Neural-network predictions for real and hypothetical materials.

an ML model of a learned potential gives Si0.64Sr0.26Ta0.1O1.79 glass a density of 3.46 g/cc. an ML model of a learned potential predicts that S39Sb20Se25Si16 glass has a density of 3.32 g/cc. an ML model of a learned potential predicts that As35Ge23S23Se19 glass has a density of 3.91 g/cc. an ML model of a learned potential predicts that amorphous Al70La17Ta13 oxynitride with 34% N has a density of 4.69 g/cc. an ML model of a learned potential predicts that Ge6Sb9Te85 glass has a density of 5.84 g/cc. an ML model of a learned potential predicts that Ta0.59Al0.41O2.09 glass has a density of 5.64 g/cc. an ML model of a learned potential predicts that Sb17Se75Si8 glass has a density of 4.43 g/cc. an ML model of a learned potential predicts that amorphous Mg46Al36Ta18 oxide has a density of 4.38 g/cc.